- melt-quenched amorphous (Ga₀.₈₂Sc₀.₁₈)₂O₃: ML-r²SCAN (remark: a learned potential made the glass) estimated gap with tail states 3.34 eV
- melt-quenched amorphous silicon-tellurium-sulfur (13 at.% Si, 13 at.% Te and 74 at.% S): ML-HSE (remark: a learned potential made the glass) estimated gap without tail states 2.43 eV
- melt-quenched amorphous Ca-Al-Sr-Si-O (cation ratio Ca:Al:Sr:Si = 64:28:4:4): ML-HSE (remark: a learned potential made the glass) estimated gap with tail states 4.60 eV
- amorphous Sb36Si15S38Te11: ML-HSE (remark: a learned potential made the glass) estimated gap without tail states 1.89 eV
- amorphous Si56Mg28Ta16 oxide: ML-r²SCAN (remark: a learned potential made the glass) estimated gap with tail states 4.00 eV
- melt-quenched amorphous germanium-silicon-selenium-sulfur (10 at.% Ge, 5 at.% Si, 76 at.% Se and 9 at.% S): ML-r2SCAN+D3 (remark: a learned potential made the glass) estimated gap without tail states 1.78 eV
- melt-quenched amorphous La-Si-O (cation ratio La:Si = 73:27): ML-r²SCAN (remark: a learned potential made the glass) estimated gap with tail states 4.20 eV
- amorphous Al63Si37 oxide: ML-r²SCAN (remark: a learned potential made the glass) estimated gap with tail states 4.43 eV
- amorphous Si25Ge11S50Te14: ML-HSE (remark: a learned potential made the glass) estimated gap without tail states 2.60 eV
- amorphous Si75Sc17Y8 oxide: ML-HSE (remark: a learned potential made the glass) estimated gap with tail states 5.81 eV
- amorphous Si52Y36La12 oxynitride with 7% N: ML-r²SCAN (remark: a learned potential made the glass) estimated gap with tail states 4.03 eV
- amorphous Si78Sc18Ti4 oxide: ML-r²SCAN (remark: a learned potential made the glass) estimated gap with tail states 3.86 eV